# Approximate values from a learned model for materials that may not exist

Calculations on TiFeRhAl (space group F-43m) with ML-r2SCAN yield a (k_t²)_max of 0.4 %.
With ML-r²SCAN+U and PBEsol+U, we obtain for monoclinic Nb$_2$CrSr$_3$O$_9$ (space group #5) a (k_t²)_max of 1.7 %.
With ML-r2SCAN, we obtain for Te2P6Ir4O27 (space group P1) a (k_t²)_max of 1.2 %.
Calculations on orthorhombic TiBa$_2$SiP$_4$ (space group #22) with ML-r2SCAN yield a (k_t²)_max of 0.2 %.
With ML-r²SCAN+U and HSE06, we obtain for triclinic FeV(As2O7)2 (space group P1) a (k_t²)_max of 1.6 %.
Calculations on rhombohedral NpBaLiO$_5$ (space group #161) with ML-r2SCAN yield a (k_t²)_max of 3.3 %.
With ML-r²SCAN+rVV10 and r²SCAN, we obtain for Ag2CdSnSe2S2 (space group Fmm2) a (k_t²)_max of 1.3 %.
With ML-r2SCAN, we obtain for hexagonal Sn$_4$KCs$_3$P$_4$ (space group #186) a (k_t²)_max of 0.1 %.
Calculations on monoclinic TaIn$_3$Sr$_3$Si$_2$O$_{14}$ (space group #4) with ML-r2SCAN yield a (k_t²)_max of 1.1 %.
With ML-r2SCAN, we obtain for cubic BiK$_3$O$_3$ (space group #198) a (k_t²)_max of 0.2 %.
With ML-r2SCAN, we obtain for Sr9Gd4Zn2O17 (space group Pmn21) a (k_t²)_max of 0.2 %.
With ML-r2SCAN, we obtain for tetragonal Ag2BeGeS4 (space group I-42m) a (k_t²)_max of 0.3 %.